A machine-learned model estimated all of the following values to approximate the stated functional; they are not calculations or measurements. Some random noise has been added.

For reference, the ML-predicted r2SCAN interface segregation energy (lowest-energy interface site minus semiconductor bulk site) for YSi on SiGe(001) with substitutional S at the interface (remark: an idealized interface) is -4.4 eV.
At the ML-predicted r2SCAN level, the dopant segregation energy (positive if the dopant prefers the semiconductor interior to every interface site) for the Zn_i defect at the plane of contact between HfRh (relaxed from COD 1522742) and Si(001) (remark: an idealized interface) is -1.65 eV.
Applied to one Ge atom in place of a host Si atom at an interface site in the HfGe (FeB type)/Si(111) stack (remark: an idealized interface), ML-predicted r2SCAN gives the best-site segregation energy as 0.13 eV.
Property: interfacial segregation energy; system: BaGe6 on Si(110) with interstitial Ni at the interface (remark: an idealized interface); ML-predicted r2SCAN value: -0.3 eV.
For Se on the Si sublattice at the interface of Si(001) with an overlayer of Y3Au2 (remark: an idealized interface), ML-predicted r2SCAN gives the dopant segregation energy (best interface site relative to the semiconductor interior, negative if the interface is preferred) as -3.67 eV.
The dopant segregation energy obtained with ML-predicted r2SCAN for an interstitial Mn atom placed at the Sc (hcp)-on-SiGe(001) interface (remark: an idealized interface) is -1.45 eV.
[ML-predicted r2SCAN] The segregation energy (negative when the best interface site is more stable than a site inside the semiconductor) for the Y5Ge3 (Mn5Si3 type)/Si(111) interface with the Zr interstitial (remark: an idealized interface) is -1.71 eV.
The predicted interface segregation energy for a single B interstitial at the interface of Si(111) with an overlayer of Au (fcc) (remark: an idealized interface), using ML-predicted r2SCAN, is -2.5 eV.
ML-predicted r2SCAN | Be on a host lattice site at the boundary between Si(001) and a film of Zr5Ge3 (Mn5Si3 type) (remark: an idealized interface) | interfacial segregation energy | -2.0 eV
The ML-predicted r2SCAN value of the segregation energy (final minus initial energy as the dopant leaves the semiconductor interior for the best interface site) for an interstitial Ni atom at an interface site in the PtGe2 (CaCl2 type)/Si(110) stack (remark: an idealized interface) is -1.6 eV.
We report the ML-predicted r2SCAN best-site segregation energy (interface minus semiconductor interior) for a single Ti interstitial at the boundary between Ge(111) and a film of Zr (hcp) (remark: an idealized interface) as -2.8 eV.
Within ML-predicted r2SCAN, the segregation energy (negative when the best interface site is more stable than a site inside the semiconductor) for the NbAu2/Si(001) heterointerface hosting interstitial Au (remark: an idealized interface) comes to -2.07 eV.
